All results below come from a machine-learned surrogate that estimates what the named method would give; none is a calculation or measurement. Some random noise has been added.

The interfacial dopant segregation energy that ML-r2SCAN assigns to the MoNi4/Si(111) interface with the Se_Si substitutional defect (remark: an idealized interface) is about -1.93 eV.
For reference, the ML-r2SCAN segregation energy for germanium on a host lattice site at the Si(111) face beneath a layer of LaH2 (remark: an idealized interface) is 0.10 eV.
Using ML-r2SCAN, we find that the interfacial dopant segregation energy for the ruthenium interstitial sitting between the BaGe film and the Si(111) surface (remark: an idealized interface) is -1.7 eV.
ML-r2SCAN | a single gold interstitial at the interface of Si(100) with an overlayer of a-Al2Mg2O5 (remark: an idealized interface; a learned potential made the glass) | segregation energy per dopant atom | -2.7 eV
For the silver interstitial where TiAl3 meets Si(111) (remark: an idealized interface), the best-site segregation energy (interface minus semiconductor interior) at the ML-r2SCAN level of theory is about -2.83 eV.
For interstitial tungsten placed at the Lu (hcp)-on-Si(100) interface (remark: an idealized interface), the best-site segregation energy (interface minus semiconductor interior) at the ML-r2SCAN level of theory is -3.20 eV.
The table lists the ML-r2SCAN minimum segregation energy (interface minus semiconductor interior, at the most favourable site) for the Zr2Si (relaxed from COD 2310931)/Ge(111) interface with the Au_i defect (remark: an idealized interface) as -2.49 eV.
If you need the interfacial segregation energy (energy at the preferred interface site, taking the semiconductor interior as zero) for scandium at an interstitial site sitting between the Zr5Ge3 (Mn5Si3 type) film and the Si(111) surface (remark: an idealized interface), ML-r2SCAN gives -2.38 eV.
For the Ge_Si substitutional defect in the interfacial region of TaMoN/Si(100) (remark: an idealized interface), ML-r2SCAN gives the interface segregation energy (referenced to the dopant inside the semiconductor, negative if the best interface site attracts it) as -0.19 eV.
With exchange and correlation described by ML-r2SCAN, the segregation energy per atom (most stable interface position minus a position inside the semiconductor) for the Ir2Si (Co2Si type)/Si(111) interface with the vanadium interstitial (remark: an idealized interface) is -2.20 eV.
The predicted interface segregation energy (referenced to the dopant inside the semiconductor, negative if the best interface site attracts it) for a single boron interstitial at the interface that Si(100) forms with V3Ge (remark: an idealized interface), using ML-r2SCAN, is about -3.7 eV.
For reference, the ML-r2SCAN solute segregation energy (energy with the dopant at its preferred interface site less that with it in the semiconductor) for the YZn/Si(100) interface with carbon on the Si sublattice (remark: an idealized interface) is -0.9 eV.
In the case of a single hafnium interstitial at the interface between V3Si and Ge(100) (remark: an idealized interface), the dopant segregation energy (best interface site relative to the semiconductor interior, negative if the interface is preferred) from ML-r2SCAN is about -3.47 eV.
For reference, the ML-r2SCAN segregation energy per atom (most stable interface position minus a position inside the semiconductor) for the Cr_i defect at the junction of a-ScTaO4 and Si(100) (remark: an idealized interface; a learned potential made the glass) is -0.2 eV.
For reference, the ML-r2SCAN dopant segregation energy (best interface site relative to the semiconductor interior, negative if the interface is preferred) for the Ag_i defect at the interface between LaGe and Si(111) (remark: an idealized interface) is -2.5 eV.
